Estimated by a model fitted to DFT

compound & functional & remark & work of separation [J/m²] \\
\hline
fluorite-type DyH$_2$(110) on trigonal La$_2$O$_2$Se(0001) & estimated r2SCAN+rVV10 & this method failed a lab check: work of separation & 0.94 \\
CuAu(101) on a TaN-terminated Ta$_2$N(11−21) (ε-Fe2N type) substrate & estimated r2SCAN+rVV10 & this method has passed no lab check, and failed one on pairs that react & 3.14 \\